Estimated by a model fitted to DFT

ML-estimated HSE06 predicts that a nearest-neighbor pair of substitutional Mg on the Si sublattice and As substituting for Si in 4H-SiC has a reaction energy gain for As_Si(+1) + Mg_Si(-2) → As_Si–Mg_Si(-1) of 0.9 eV.

ML-HSE06 predicts that the V_Hf defect directly beside one Y atom in place of a host Hf atom in ferroelectric orthorhombic HfO2 has a binding energy (positive if they attract) (between neutral defects) of 0.88 eV.

ML-predicted HSE06 gives S on the P site paired with a Sr_In substitution in zinc-blende InP a binding energy (positive if they attract) (Fermi level at the valence band's top) of 0.52 eV.

ML-predicted HSE06 gives the Ag_Ga substitutional defect directly beside Cl at a site normally held by O in β-Ga2O3 an association energy for Ag_Ga(-2) + Cl_O(+1) → Ag_Ga–Cl_O(-1) of 1.46 eV.

ML-estimated HSE06 gives an extra Si atom between lattice sites and interstitial C side by side in silicon a binding energy of the pair in charge state 0 of 3.27 eV.

surrogate HSE06 predicts that the B_Ga-C_Ga pair in zinc-blende GaAs has a fixed-charge binding energy for B_Ga(0) + C_Ga(-1) → B_Ga–C_Ga(-1) of 0.03 eV.

surrogate HSE06 predicts that C on Ga's site next to interstitial Cr in wurtzite GaN [P63mc] has a binding energy with the Fermi level at mid-gap of 1.21 eV.

ML-HSE06 predicts that a nearest-neighbor pair of a vacancy on the Zn site and a Br atom occupying an O site in wurtzite ZnO [P63mc] has a pair binding energy (Br_O(+1) + v_Zn(-2) → Br_O–v_Zn(-1)) of 2.22 eV.

ML-predicted HSE06 gives B on Ga's site next to interstitial Ni in In0.5Ga0.5As, with In and Ga in alternate (001) planes (the real alloy is mostly random) a binding energy in the neutral charge state of 0.17 eV.